These calculated values have been blurred a little, so none is exact.

Q: What is the approximate hybrid DFT (HSE06) segregation energy E_seg from the In0.5Ga0.5As interior for the In0.5Al0.5As/In0.5Ga0.5As(001) heterostructure with an interfacial As atom replaced by C (1.44×10¹⁴ per cm²)? A: -0.2 eV.
Going by approximate DFT (r2SCAN), the segregation energy E_seg from the GaN interior for Cl as an interstitial at the interface of AlN on GaN(0001) (2.85×10¹⁴ per cm²) should be -0.19 eV.
[approximate DFT (r2SCAN)] The segregation energy E_seg from the In0.5Ga0.5P interior for Mg substituting for Al, Ga or In at the In0.5Al0.5P/In0.5Ga0.5P(001) interface (0.78×10¹⁴ per cm²) is 0.05 eV.
Based on approximate DFT (r2SCAN), the segregation energy E_seg from the GaAs interior for As- or P-site S at the In0.5Ga0.5P-on-GaAs(001) interface (0.78×10¹⁴ per cm²) is estimated at -0.23 eV.
The approximate DFT (r2SCAN) segregation energy E_seg from the In0.5Ga0.5P interior for Ga- or In-site Ge at the In0.5Ga0.5P-on-GaAs(001) interface (1.56×10¹⁴ per cm²) is -0.06 eV.
In this work, the segregation energy E_seg from the AlN interior for Al- or Ga-site Sn at the AlN-on-GaN(0001) interface (2.85×10¹⁴ per cm²) at the approximate DFT (r2SCAN) level is -0.31 eV.
